# Output of a DFT surrogate for real and hypothetical materials (not simulated directly)

When MnGeMo4Se10 [P63/m, hexagonal] is calculated with ML-hybrid DFT (HSE06), the estimated Eg is 0.21 eV.
We ran ML-r2SCAN+rVV10 on C12H17N3O2 [P-1, triclinic] and found that its formation energy is -0.19 eV atom⁻¹.
We ran ML-r2SCAN+rVV10 on the (010) surface of Al3AsSe2S [Pmn21] (from the bulk band edges) and found that its IP is 6.29 eV.
We ran ML-DFT (r2SCAN) on amorphous SiO2/HfO2 with a dipole layer of B oxide (10.9×10¹⁴ cations/cm²) (remark: a learned potential made the glass; this method failed a lab check; the HfO2 is largely crystalline) and found that its Vth change is -0.140 V.
When monolayer MoSSe (Se side down) on Ca2N is calculated with ML-r2SCAN+rVV10 with HSE06 band edges (remark: this method failed a lab check), the barrier height ΦBn is 0.44 eV.
We ran ML-r2SCAN+rVV10 on the (001) surface of KReO4 [P21/c] and found that its IP is 7.96 eV.
We ran ML-r2SCAN on a learned potential's paths on vacancy-mediated oxygen self-diffusion in BaPbTi2O6 [P4mm, tetragonal] (ion charge: -2, path: the easiest) and found that its activation energy for migration is 0.60 eV.
When MgZrO3 [R-3, rhombohedral] is calculated with ML-r2SCAN, quasi-harmonic to first order, the average linear CTE at 300 K (r2SCAN) is 8.3 ppm/°C.
When the Ca7H12I2(10-10) surface [P-6, hexagonal] is calculated with ML-r2SCAN+rVV10, the IP is 5.37 eV.
We ran ML-DFT (r2SCAN) on BaAg6Se4 [I4/mmm, tetragonal] and found that its formation energy is -0.50 eV atom⁻¹.
We ran ML-HSE06 + SOC on ZnS0.6875Te0.3125/Zn0.6875Mg0.3125S on GaAs(001) (remark: this method failed a lab check) and found that its conduction band offset ΔEc (positive if lower in ZnS0.6875Te0.3125) is 0.16 eV.
We ran ML-r2SCAN+rVV10 on Fm-3m Al(100) on I4/mcm Ba3TiS5(001) (remark: this method failed a lab check) and found that its work of separation W_sep is 0.76 J m-2.
When yttrium replacing strontium in Sr(NO3)2 [Pa-3, cubic] is calculated with ML-r2SCAN with HSE06 band edges (remark: further charges may be stable), the charge-state transition level (0/−1) referenced to the VBM is 5.17 eV.
When Cs4Na2Be3Br12 [Cmc21, orthorhombic] is calculated with ML-hybrid DFT (HSE06), the estimated Eg is 5.67 eV.
When DyPt2Ge2 [P4/nmm, tetragonal] is calculated with ML-DFT (r2SCAN), the formation energy is -0.94 eV atom⁻¹.
We ran ML-DFT (r2SCAN) on amorphous Mn77Fe18Si5 (remark: a learned potential made the glass; the modulus is about 15% above a fully relaxed glass's) and found that its Young modulus is 109 GPa.